Estimates for ideal, clean interfaces

Formula, Functional, Remark, W_sep [J m-2]
Pm-3m NbO(100) on P-31m BaSb2O6(11-20), ML-estimated r²SCAN+rVV10, this method failed a lab check: work of separation, 3.48
R-3m Ca2PI(10-14) on Fm-3m LiBr(100), ML-estimated r²SCAN+rVV10, -, 0.39